crystal & symmetry & system & method & surface energy per unit area [J/m^2] \\
\hline
tetragonal SnVTi$_2$ & P4$_2$/mmc & (1 1 0) surface plane & ML-DFT (r2SCAN) & 1.76 \\
Zr2SeS3 & P-3m1 & (0001) surface & ML-DFT (r2SCAN) & 0.05 \\